# Machine-learning estimates for known or invented materials (not calculations)

At the ML-r²SCAN with HSE06 band edges level, a Bi vacancy in CoNiBi7As2O18 (space group P31c, trigonal) (at the allowed chemical potentials that minimize its formation energy) (remark: further charges may be stable) shows an energy of defect formation with the Fermi level at the gap centre of 2.4 eV.
According to ML-r²SCAN+rVV10, molybdenum dioxide (100) (tugarinovite structure) covered by CuZn (110) (remark: this method failed a lab check) has a separation work of 1.3 J/m2.